Machine-learning estimates, not calculations

Within ML-r2SCAN+rVV10, Pd(001) on top of rock salt-structured CaO(110) (remark: this method failed a lab check: a work of adhesion's change between two substrates) is found to have a work of separation of 1.7 J/m2. cubic InSb(100) covered by tetragonal BaS3(001) was studied in ML-r2SCAN+rVV10, where its work of separation equals 0.57 J/m2. cubic Co2MnSi(110) covered by rhombohedral Pt2Te3(0001) was studied in ML-r2SCAN+rVV10, where its work of separation equals 1.38 J/m2. Li(110) on TiO2(101) (rutile structure) was studied in ML-r2SCAN+rVV10 (remark: this method failed a lab check: a work of adhesion's change between two substrates), where its work of separation equals 2.07 J/m2. Within ML-r2SCAN+rVV10, Pm-3m FeCo(110) on I4/mmm In(110) is found to have a work of separation of 2.51 J/m2. Amm2 BaTiO3(010) on Pnnm InS(100) was studied in ML-r2SCAN+rVV10, where its work of separation equals 0.53 J/m2. Within ML-r2SCAN+rVV10, tetragonal CuAl2(211) covered by cubic Al(110) is found to have a work of separation of 2.01 J/m2. Within ML-r2SCAN+rVV10, Pnma NdScO3(001) on P4mm BaTiO3(110) is found to have a work of separation of 2.92 J/m2. Within ML-r2SCAN+rVV10, orthorhombic Ag2BaSnS4(001) covered by cubic NbC(100) (remark: this method failed a lab check: work of separation) is found to have a work of separation of 0.74 J/m2. Ni(111) on top of zircon-structured YVO4(110) was studied in ML-r2SCAN+rVV10 (remark: this method failed a lab check: a work of adhesion's change between two substrates), where its work of separation equals 1.16 J/m2. F-43m BeSe(110) on Fm-3m Mg2Ge(110) was studied in ML-r2SCAN+rVV10, where its work of separation equals 0.44 J/m2. Within ML-r2SCAN+rVV10, P6/mmm ZrB2(10-11) on Pm-3m ErMg(111) is found to have a work of separation of 3.01 J/m2. cubic Ta(111) covered by orthorhombic ZrTe5(010) was studied in ML-r2SCAN+rVV10, where its work of separation equals 2.17 J/m2. tetragonal BAsO4(100) covered by cubic NaI(100) was studied in ML-r2SCAN+rVV10, where its work of separation equals 0.24 J/m2. Within ML-r2SCAN+rVV10, monoclinic NbAs2(001) covered by rhombohedral PtCoO2(11-20) is found to have a work of separation of 3.28 J/m2. Within ML-r2SCAN+rVV10, cubic La2O3(110) covered by cubic Pd3Sn(110) (remark: this method failed a lab check: work of separation) is found to have a work of separation of 1.55 J/m2. orthorhombic Fe3Al2Si4(001) covered by monoclinic Pt6Si5(001) was studied in ML-r2SCAN+rVV10, where its work of separation equals 4.21 J/m2. Within ML-r2SCAN+rVV10, cubic Nb3Al2C(100) covered by cubic Mo3Al2C(100) is found to have a work of separation of 4.9 J/m2. P-6m2 ZrTe(10-10) on Pm-3m CsCl(110) was studied in ML-r2SCAN+rVV10 (remark: this method failed a lab check: work of separation), where its work of separation equals 0.25 J/m2. Within ML-r2SCAN+rVV10, Pt(001) on top of scheelite-structured PbWO4(001) (remark: this method failed a lab check: a work of adhesion's change between two substrates) is found to have a work of separation of 0.84 J/m2. Within ML-r2SCAN+rVV10, hexagonal MoP(10-11) covered by tetragonal ZrH2(101) is found to have a work of separation of 3.06 J/m2. Mo(110) on top of niobium monoxide-structured NbO(110) was studied in ML-r2SCAN+rVV10 (remark: this method has passed no lab check, and failed one on pairs that react), where its work of separation equals 3.64 J/m2. cubic ZnAl2S4(111) covered by rhombohedral RbDyO2(0001) was studied in ML-r2SCAN+rVV10, where its work of separation equals 0.8 J/m2. Within ML-r2SCAN+rVV10, trigonal Ni2In3(10-10) covered by tetragonal IrO2(100) is found to have a work of separation of 2.52 J/m2.